Approximate values from a learned model for real and hypothetical materials (not simulated directly)

C20H28Br2N8 (space group P-1) | ML-r²SCAN+rVV10 | hole mass 8 m_e